Output of a DFT surrogate for possibly hypothetical materials (not first-principles results).

ML-r2SCAN run on orthorhombic MgPdHfO4 (space group Imma, no. 74), 300 K finished: constant-volume heat capacity = 2.5 MJ/(m³ K)
ML-r2SCAN+rVV10 run on trigonal MnZrI6 (space group P-31c, no. 163), 300 K finished: constant-volume heat capacity = 1.1 MJ/(m³ K)
ML-r2SCAN run on triclinic Mg8TeS3O12F8 (space group P-1, no. 2), 300 K finished: constant-volume heat capacity = 2.6 MJ/(m³ K)
ML-r2SCAN+rVV10 run on trigonal Gd5GeH3Br3Cl5 (space group P-3m1, no. 164), 300 K finished: constant-volume heat capacity = 1.5 MJ/(m³ K)